Machine-learning estimates for known or invented materials.

[ML-DFT-r2SCAN] VRh2Ru8 (Pm): plasma energy = 4.8 eV